Compound, Symmetry, Case, Functional, Remark, Formation energy for EF in the middle of the band gap [eV]
CaV2O6, C2/m, "Ni on V's site, in the growth that favours it most", ML-r2SCAN with HSE06 band edges, further charges may be stable, 4.0
silica, No. 142, "Ga substitutional on Si, at the chemical potential limit most favorable to the defect", ML-r2SCAN+rVV10 with HSE06 band edges, further charges may be stable, 0.7